Surrogate-model predictions

C2/m CuAl(10-1) on Pmmn TaNi3(001) / ML-r²SCAN+rVV10 / W<sub>sep</sub> 4.07 J/m^2
TiC (100) [Fm-3m]/Ta<sub>4</sub>N<sub>5</sub> (001) [I4/m] / ML-r²SCAN+rVV10 / W<sub>sep</sub> 4.42 J/m^2
P-6m2 WN(10-12) on Pnma CoB(210) / ML-r²SCAN+rVV10 / W<sub>sep</sub> 4.93 J/m^2
Fm-3m LaH2(110) on R-3m KErS2(0001) / ML-r²SCAN+rVV10 (remark: this method failed a lab check: work of separation) / W<sub>sep</sub> 0.56 J/m^2
ZnSe (111)B [F-43m]/SrZnF<sub>4</sub> (112) [I4<sub>1</sub>/a] / ML-r²SCAN+rVV10 / W<sub>sep</sub> 0.69 J/m^2
Th<sub>3</sub>N<sub>4</sub> (0001) [R-3m]/AlAs (111)B [F-43m] / ML-r²SCAN+rVV10 / W<sub>sep</sub> 1.55 J/m^2
Cmcm TiSi2(010) on Ia-3 Lu2O3(100) / ML-r²SCAN+rVV10 (remark: this method failed a lab check: work of separation) / W<sub>sep</sub> 1.42 J/m^2
CoGa (110) [Pm-3m]/Cu (100) [Fm-3m] / ML-r²SCAN+rVV10 / W<sub>sep</sub> 3.21 J/m^2